Note: every value here is a machine-learned estimate of the named method's result; none was calculated or measured. Some random noise has been added.

The table lists the ML-r²SCAN minimum segregation energy (interface minus semiconductor interior, at the most favourable site) for one Cu atom in an interstitial position at the interface that SiGe(001) forms with HfC (remark: an idealized interface) as -1.66 eV.
At the ML-HSE level, the E_b (positive means attraction) for neutral defects for a Re substitutional on Ti next to the N interstitial in rutile titanium(IV) oxide (P4₂/mnm) is 1.64 eV.
The ML-HSE result for the binding energy for neutral pair from neutral constituents (isolated defects minus complex) of interstitial Co next to interstitial Pd in zinc-blende SiGe (F-43m, an ordered alloy) is 1.3 eV.
Going by ML-HSE, the E_bind (neutral pair from neutral constituents, energy released on pairing) for an interstitial Ni atom adjacent to an O monovacancy (Niᵢ–V_O) in hexagonal La₂O₃ (P-3m1) should be about 2.3 eV.
Evaluating the interfacial segregation energy (energy at the preferred interface site, taking the semiconductor interior as zero) for an interstitial Co atom at the interface of Si(111) with an overlayer of Lu₃Si₅ (remark: an idealized interface) with ML-r²SCAN gives -2.1 eV.
